| Crystal | Space group | Case | Functional | Remark | Result |
|---|---|---|---|---|---|
| Ba3SrV16Cu12O48 | P1, no. 1 | - | ML-DFT (r2SCAN) | - | bulk modulus B 105 GPa |
| amorphous Si23Ge8Sn46Te23 | - | - | ML-DFT (r2SCAN) | a learned potential made the glass | static k value 26.3 |
| Cd(0001) on top of Y2SiO5(001) (X2 oxyorthosilicate type) | - | - | ML-r2SCAN+rVV10 with HSE06 band edges | - | electron barrier height 3.03 eV |
| junction between InGaAs (50% In) and In0.6875Al0.25Ga0.0625P, coherently strained to (001)-oriented In0.375Al0.625As | - | - | ML-HSE06 with spin–orbit coupling | this method failed a lab check | VBO (In0.5Ga0.5As − In0.6875Al0.25Ga0.0625P) 0.56 eV |
| (11-20)-oriented KAuTe surface | P6_3/mmc, no. 194 | - | ML-DFT (r2SCAN) | - | surface energy 0.27 J m⁻² |
| Re12Ge3Te2As18Se | C2, no. 5 | - | ML-DFT (LDA) | - | predicted E_gap 0.26 eV |
| I4_1/amd TiO2(101) deposited on Ia-3 Sc2O3(110) | - | - | ML-r2SCAN+rVV10 with HSE06 band edges | - | VBO (TiO2 − Sc2O3) -0.11 eV |
| (0 0 1)-oriented Si2CO6 surface | I4_1/a, no. 88 | - | an ML model of the study of adsorption in HSE06 (starting from r2SCAN's structures) | - | H adsorption energy (HSE06) 0.76 eV |
| non-crystalline tellurium yttrium oxynitride (Te0.88Y0.12O1.203N0.491) | - | - | an ML model of a learned potential | - | ρ 4.79 g cm⁻³ |
| junction between InAlSb (50% In) and In0.875Al0.125As0.375Sb0.625, coherently strained to (110)-oriented GaSb | - | - | ML-HSE06 with spin–orbit coupling | this method failed a lab check | CBO (In0.875Al0.125As0.375Sb0.625 − In0.5Al0.5Sb) -0.64 eV |
| non-crystalline Sr0.37Si0.26Ti0.26Al0.11O1.57 | - | - | ML-r2SCAN+rVV10 | a learned potential made the glass | ρ 3.63 g cm⁻³ |
| Rh3O4 | I4/mmm | - | ML-DFT (r2SCAN) | - | E_form -0.74 eV/atom |
| non-crystalline Al0.71Sc0.17Ge0.12O1.56 | - | - | an ML model of a learned potential | - | ρ 3.24 g cm⁻³ |
| (1 0 0)-oriented ErCu4Mg surface | F-43m, no. 216 | - | ML-DFT (r2SCAN) | - | surface energy 1.57 J m⁻² |
| non-crystalline In0.65Mg0.3Ga0.05O1.35 | - | - | ML-r2SCAN+rVV10 | a learned potential made the glass | ρ 5.94 g cm⁻³ |
| (1 1 -1)-oriented VOCl3 surface | P2_1/c, no. 14 | - | ML-r2SCAN+rVV10 | - | surface energy 0.11 J m⁻² |
| AgInSnSe4 | Imma, no. 74 | at 300 K | ML-DFT (r2SCAN) | - | lattice thermal conductivity without isotope scattering 1.65 W/m·K |
| Sr3MgSi2O8 (tristrontium magnesium disilicate) | Pmmm, no. 47 | - | ML-DD-r2SCANH with spin-orbit coupling | - | predicted E_gap 8.11 eV |
| non-crystalline Bi0.51Te0.44Ga0.05 | - | - | ML-hybrid DFT (HSE06) | a learned potential made the glass | predicted band gap Eg excluding band-tail states 1.32 eV |
| P-1 Mg2V2O7(001) deposited on Cmc2_1 BaMgF4(010) | - | - | ML-r2SCAN+rVV10 with HSE06 band edges | - | VBO (Mg2V2O7 − BaMgF4) 2.35 eV |
| Cu2Cd3Ge4S12 | I-4, no. 82 | Cu_i diffusion, ion charge: 1, path: the easiest | ML-r2SCAN+rVV10 on a learned potential's paths | - | E_mig 0.39 eV |
| non-crystalline Se0.61Si0.31Ga0.08 | - | - | an ML model of a learned potential | - | ρ 3.33 g cm⁻³ |
| CaBi2SnS6 | R3 | at 300 K | ML-r2SCAN+rVV10 | - | lattice thermal conductivity without isotope scattering 1.39 W/m·K |
| Y4Ga2RuPt | Cm, no. 8 | - | ML-DFT (r2SCAN) | - | E_form -0.78 eV/atom |